- lanthanum oxide (space group P-4m2): ML-r2SCAN meta-GGA electron band mass 0.8 m_e
- Mg3Ga4CuAg3Ir (space group P1): ML-r2SCAN meta-GGA predicted energy gap 0.0 eV
- Ta3Ru gate on a-Al2O3: ML-r2SCAN meta-GGA (remark: a learned potential made the glass; this method failed a lab check) WF_eff 3.9 eV
- Sm2CoO4 (samarium cobalt oxide) (space group P1): ML-r2SCAN meta-GGA modulus of rigidity (G) 54 GPa